## C13H16O3 (space group #71)
ML-r2SCAN+rVV10 results
mh*: 7.5 m_e

## Na3Li3H10Se8O32 (space group #2)
ML-r2SCAN results
mh*: 23.7 m_e

## MgTl2F8 (space group #12)
ML-r2SCAN results
mh*: 5.0 m_e

## In3Ga9Te2Se3S (space group P1)
ML-r2SCAN results
mh*: 0.50 m_e

## Li2PtF6 (space group #136)
ML-r2SCAN results
mh*: 6.0 m_e

## Ca3PoO6 (space group #148)
ML-r2SCAN results
mh*: 4.8 m_e

## RbInHfF6 (space group #163)
ML-r2SCAN results
mh*: 3.00 m_e

## CsTlMnBr4 (space group P21/m)
ML-r2SCAN+U+rVV10 results
mh*: 2.18 m_e

## La2(Bi2O4)(HPO3)2·4H2O (space group #2)
ML-r2SCAN results
mh*: 3.8 m_e

## RbNaPtS2 (space group #44)
ML-r2SCAN+rVV10 results
mh*: 1.43 m_e

## Cs6Y3Au2F21 (space group P-1)
ML-r2SCAN results
mh*: 31.5 m_e

## CdSb2O6 (space group #162)
ML-r2SCAN+rVV10 results
mh*: 3.22 m_e

## Mg3Co8SnTe12 (space group #1)
ML-r2SCAN, averaged at 300 K, over all directions results
average hole effective mass: 1.86 m_e

## Na2ZnSO5 (space group #164)
ML-r2SCAN results
mh*: 3.12 m_e

## Ca2Sc6Cd7O18 (space group #12)
ML-r2SCAN results
mh*: 2.02 m_e

## Cs4Y3Be4BiSe12 (space group #15)
ML-r2SCAN+rVV10 results
mh*: 1.34 m_e